Formula	Theory	Remark	Schottky barrier height for electrons [eV]
CaPb$_{3}$/O-terminated diamond (111) Schottky contact	ML-r²SCAN with HSE06 band edges	this method failed a lab check	4.39
ScCo on 4H-SiC(000-1)	ML-r²SCAN with HSE06 band edges	this method failed a lab check	1.64